crystal & space group & case & method & remark & result \\
\hline
C18H24Br2 & P-1 & - & ML-r2SCAN+rVV10 & - & energy of formation -0.1 eV/atom \\
AlSb/AlSb0.8125As0.1875, strained to ZnSe0.0625Te0.9375 (110) & - & - & ML-HSE06 with spin–orbit coupling & this method failed a lab check & electron barrier from the first layer into the second 0.0 eV \\
CoB3Pt2 & P4/mmm & - & ML-DFT-r2SCAN & - & shear modulus 73 GPa \\
P6_3/mmc Pr(0001) deposited on Immm CsS(010), lattice match 3 & - & - & ML-r2SCAN+rVV10 & this method failed a lab check & work of separation 1.4 J/m² \\
Zr0.9Hf0.1O1.22N0.52/GaN & - & - & ML-r2SCAN with hybrid band edges & a learned potential made the glass; this method failed a lab check & electron barrier 0.6 eV \\
Sr3Pd2Ga9 & Immm & - & ML-DFT-r2SCAN & - & plasma frequency 3.6 eV \\
RaIn4Se7 & Pmn2_1 & - & ML-DFT-r2SCAN & - & bulk modulus 19 GPa \\
LaBiO3 & Pnma & (112) surface & ML-DFT-r2SCAN & - & ionization energy 5.0 eV \\
amorphous Al84B9Nb7 & - & - & ML-DFT-r2SCAN & a learned potential made the glass & formation energy 0.0 eV/atom \\
Ga0.5In0.5P/Ge0.875Si0.125, strained to Si0.75Ge0.25 (001) & - & - & ML-HSE06 with spin–orbit coupling & this method failed a lab check & electron barrier from the first layer into the second -0.1 eV \\
Pr2Al2Pt & Pbam & (201) surface & ML-DFT-PBEsol & - & surface energy 1.2 J/m2 \\
CsPuO2(SeO3)Cl & P2_1/c & (011) surface plane, from the bulk band edges & ML-DFT-HSE06 & - & ionization energy 7.9 eV \\